formula	space group	theory	work function [eV]
Rh35Ir5Ga32Ti8(110) surface	I4/m	ML-r2SCAN meta-GGA	4.6
Mo3Nb(114) surface	Immm	ML-r2SCAN meta-GGA	4.0